- Sm2HfO5 in Pnma, (011) surface: an ML model of the study of adsorption in HSE06+D4 (starting from r2SCAN's structures) adsorption energy of OH by HSE06+D4 1.53 eV
- nickel gold germanide (Ni3AuGe6) in R-3m, interstitial germanium diffusion, path: the easiest: ML-r2SCAN on a learned potential's paths migration barrier 0.31 eV
- Bi4O3(YO3)2 in P21/c: ML-DFT-r2SCAN mean electron effective mass 0.97 m_e
- lead bismuth indium selenide (Pb3Bi3InSe8) in R-3m, (01-15) facet: ML-r2SCAN+rVV10 work function 4.22 eV